# Machine-learning estimates for materials that may not exist (not first-principles results)

Crystal  Method  Remark  Young's modulus [GPa]
Al$_{21}$Co$_{55}$Ni$_{19}$Si$_{5}$ glass  ML-r2SCAN  a learned potential made the glass; the modulus is about 15% above a fully relaxed glass's  150
amorphous Ni83Nb11Fe6  ML-r2SCAN  a learned potential made the glass; the modulus is about 15% above a fully relaxed glass's  134
amorphous Si42Ca24B23Al11 oxynitride with 46% N  ML-r2SCAN+rVV10  a learned potential made the glass  105
Hf$_{0.4}$Si$_{0.32}$B$_{0.28}$O$_{1.86}$ glass  ML-r2SCAN+rVV10  a learned potential made the glass  79